About these data: all values are estimated by a machine-learned model of the named method and are neither calculated nor measured. Some random noise has been added.

If surrogate r²SCAN is used for the Ni_i defect at the Hf<sub>5</sub>Si<sub>3</sub>/Si(111) interface (remark: an idealized interface), the resulting bulk-to-interface segregation energy is -1.6 eV.
The surrogate HSE prediction for the pair binding energy (isolated defects minus complex) for neutral pair from neutral constituents of the Cr_i-Be_Ge complex in zinc-blende SiGe (No. 216, ordered alloy) is 1.88 eV.
As for Ir(111) on B-terminated VB<sub>2</sub>(0001) with 3.7e14 atoms/cm² of P trapped beneath the film (remark: this method has passed no lab check, and failed one on pairs that react), the work of separation with surrogate r2SCAN+rVV10 comes out at about 2.0 J/m².
As for the Va_Si–Oᵢ pair in zinc-blende SiGe (ordered alloy phase), the binding energy E_b (neutral pair from neutral constituents, > 0 is attractive) with surrogate HSE comes out at 1.06 eV.
The predicted relaxed work of adhesion for Au(001) bonded to Pd<sub>2</sub>Si(11-21) with an amount of O equivalent to 0.40 ML in between (remark: this method has passed no lab check, and failed one on pairs that react), using surrogate r2SCAN+rVV10, is 1.40 J/m².
If surrogate r²SCAN is used for Ir(111) on Sr-terminated SrHfO<sub>3</sub>(010) with an amount of F equivalent to 0.20 ML between them (remark: not checked against measurements), the resulting film-substrate work of separation (including relaxation, with the impurity remaining on the surface where it is more stable) is 0.78 J/m².
The work of separation after relaxation obtained with surrogate r²SCAN for the Pd(111)-on-IrO<sub>2</sub>(101) interface carrying H at a coverage of 0.27 ML (remark: not checked against measurements) is about 1.5 J/m².
Note on Ag(001) deposited over 6.0e14 Cl atoms per square centimetre on Nb<sub>2</sub>O<sub>5</sub>(111) (remark: this method failed a lab check: a work of adhesion's change between two substrates): relaxed separation work with surrogate r2SCAN+rVV10 is 0.5 J/m².
For reference, the surrogate r²SCAN dopant segregation energy for Ru at an interstitial site at the interface of CuAl (relaxed from COD 9017528) on Si(111) (remark: an idealized interface) is about -2.5 eV.
Based on surrogate r²SCAN, the solute segregation energy (energy with the dopant at its preferred interface site less that with it in the semiconductor) for an extra Al atom between lattice sites at the interface of Ge(100) with an overlayer of a-TiZrO<sub>4</sub> (remark: an idealized interface; a learned potential made the glass) is estimated at -5.8 eV.
Here the relaxed film-substrate work of separation for the Ir(111)/rock salt-structured TaN(001) boundary decorated with Cl at 10.4 atoms per nm² (remark: this method has passed no lab check, and failed one on pairs that react) is given by surrogate r2SCAN+rVV10 as 0.5 J/m².
